Estimates for ideal, clean interfaces

HoRh(110) [Pm$\bar{3}$m]/ZnS(110) [F$\bar{4}$3m] by surrogate r2SCAN+rVV10 (remark: this method failed a lab check: work of separation) → work of separation 1.7 J/m²
Ag$_{3}$Sn(001) [Pmmn]/AlN(10$\bar{1}$0) [P6$_{3}$mc] by surrogate r2SCAN+rVV10 (remark: this method failed a lab check: work of separation) → work of separation 1.7 J/m²